Surrogate-model predictions

When Pm-3m NdZn(110) with a Fd-3m HfMo2(100) overlayer is calculated with surrogate r2SCAN+rVV10, the work of separation (WoS) is 3.18 J/m2. When Fm-3m Li2S(111) with a P-3m1 Sc2C(0001) overlayer is calculated with surrogate r2SCAN+rVV10 (remark: this method failed a lab check: work of separation), the work of separation (WoS) is 0.69 J/m2. We ran surrogate r2SCAN+rVV10 on R-3 MgPSe3(0001) with a Fdd2 PdF4(110) overlayer and found that its work of separation (WoS) is 0.46 J/m2. When Pm-3n Nb3Au(110) with an I4_1/amd Sn(101) overlayer is calculated with surrogate r2SCAN+rVV10, the work of separation (WoS) is 3.35 J/m2. When Fm-3m PbSe(100) with a P3m1 CuScS2(11-20) overlayer is calculated with surrogate r2SCAN+rVV10, the work of separation (WoS) is 0.91 J/m2. We ran surrogate r2SCAN+rVV10 on P4_2/nmc ZrO2(101) with a Pnma Pt2Ge3(100) overlayer (remark: this method failed a lab check: work of separation) and found that its work of separation (WoS) is 1.06 J/m2. We ran surrogate r2SCAN+rVV10 on I-42d MgSiAs2(101) with a Fm-3m GeTe(110) overlayer and found that its work of separation (WoS) is 0.6 J/m2. We ran surrogate r2SCAN+rVV10 on I4/mmm Rb2CaH4(001) with a Pm-3n Mo3Ge(100) overlayer (remark: this method failed a lab check: work of separation) and found that its work of separation (WoS) is 0.89 J/m2. When C2/m ZnV2O6(001) on Fm-3m CaF2(110) is calculated with surrogate r2SCAN+rVV10, the work of separation (WoS) is 0.4 J/m2. When Fm-3m PaN(100) on Fm-3m BaTe(100) is calculated with surrogate r2SCAN+rVV10 (remark: this method failed a lab check: work of separation), the work of separation (WoS) is 0.79 J/m2. When Cmcm NbB(010) with a Fm-3m CoSi2(110) overlayer is calculated with surrogate r2SCAN+rVV10, the work of separation (WoS) is 4.33 J/m2. We ran surrogate r2SCAN+rVV10 on a CuPd(110) coating on sinoite-structured Si2N2O(110) (remark: this method failed its lab check) and found that its interfacial cleavage energy is 1.88 J/m2. When I41/amd Mo2N(100) on P6/mmm MgB2(10-11) is calculated with surrogate r2SCAN+rVV10, the work of separation (WoS) is 2.92 J/m2. When a Fe(110) coating on shcherbinaite-structured V2O5(001) is calculated with surrogate r2SCAN+rVV10 (remark: this method failed a lab check: a work of adhesion's change between two substrates), the interfacial cleavage energy is 1.58 J/m2. When Pnma GdScO3(001) with an Imma NiFe2O4(100) [spinel (110)] overlayer is calculated with surrogate r2SCAN+rVV10, the work of separation (WoS) is 3.11 J/m2. We ran surrogate r2SCAN+rVV10 on a CuPd(110) coating on Ga2O3(010) (β-gallia type) (remark: this method failed a lab check: a work of adhesion's change between two substrates) and found that its interfacial cleavage energy is 1.87 J/m2. We ran surrogate r2SCAN+rVV10 on P4_2/mnm CoF2(100) with an I4/mcm Nb5Ge3(110) overlayer (remark: this method failed a lab check: work of separation) and found that its work of separation (WoS) is 1.98 J/m2. We ran surrogate r2SCAN+rVV10 on Fm-3m HoTe(100) on P42/mnm CrO2(110) and found that its work of separation (WoS) is 2.71 J/m2. When Pm-3n Nb3Au(111) with a Fm-3m Pt(111) overlayer is calculated with surrogate r2SCAN+rVV10, the work of separation (WoS) is 5.27 J/m2. We ran surrogate r2SCAN+rVV10 on Fm-3m CoSi2(110) with a Pm-3m TaIr3(111) overlayer and found that its work of separation (WoS) is 4.71 J/m2. We ran surrogate r2SCAN+rVV10 on Pmn2_1 AgCu2PS4(010) with a Fm-3m Al(111) overlayer (remark: this method failed a lab check: work of separation) and found that its work of separation (WoS) is 0.79 J/m2. We ran surrogate r2SCAN+rVV10 on P-3m1 SrMg2Bi2(10-11) with a P6_222 TaGe2(0001) overlayer (remark: this method failed a lab check: work of separation) and found that its work of separation (WoS) is 1.32 J/m2. We ran surrogate r2SCAN+rVV10 on a Ru(0001) coating on rutile-structured ZnF2(110) (remark: this method failed a lab check: a work of adhesion's change between two substrates) and found that its interfacial cleavage energy is 0.93 J/m2. When P-4m2 InGaAs2(112) [zincblende (110)] on F-43m ScNiSb(110) is calculated with surrogate r2SCAN+rVV10, the work of separation (WoS) is 1.98 J/m2.